Estimates for ideal, clean interfaces

With surrogate r2SCAN+rVV10, we obtain for an Ir (111)/Si-ended RuSi (111) stack (remark: this method has passed no lab check, and failed one on pairs that react) a W_sep of 4.3 J/m². With surrogate r2SCAN+rVV10, we obtain for P42/ncm AuBr(001) on Fd-3m Si(100) a W_sep of 0.5 J/m².